ML estimates for materials that may not exist (not first-principles results)

compound & functional & valence offset (film less substrate) [eV] \\
\hline
Fm-3m KF(100) on F-43m GaSb(110) & ML-r²SCAN+rVV10 with HSE06 band edges & -4.6 \\
BaCu2O2 (001) [I4_1/amd] deposited on sodium iodide (100) [Fm-3m] & ML-r²SCAN+rVV10 with HSE06 band edges & 1.2 \\
P21/c Bi2O3(10-1) on Cmc21 SrBi2Ta2O9(100) & ML-r²SCAN+rVV10 with HSE06 band edges & 1.3 \\
sodium bromide (110) [Fm-3m] deposited on sodium arsenide (0001) [P6_3/mmc] & ML-r²SCAN+rVV10 with HSE06 band edges & -3.5 \\